Estimates, from a fitted model

For each compound: ML-estimated mean atomic volume [Å³]; ML-estimated Young's modulus [GPa]; ML-estimated formation enthalpy [eV/atom]; ML-estimated Debye temperature [kelvin]
Zr0.94Ge0.06SSe, 24, 58, -1.6, 240
MgTbSe3, 24, 68, -1.7, 240
P3NiO9, 12.7, 88, -2.2, 500
Sr1.95Ba0.05Ca2As2O (#139), 25, 88, -1.9, 310
Mg5Ag6Pt3Se7S7, 21, 50, -0.65, 200
Na3ClO2, 16.5, 42.4, -1.5, 350
AuTbAs2, 20, 99, -0.8, 220
Zn4Al11, 16.5, 89, -0.04, 400